At the ML-r2SCAN+rVV10 level, Rb2Ba13YS12 (I4/mmm) shows a G-modulus of 19.9 GPa.
According to ML-DFT-r2SCAN, a (210) slab of NiRuSn (F-43m) has a surface energy γ of 1.56 J/m2.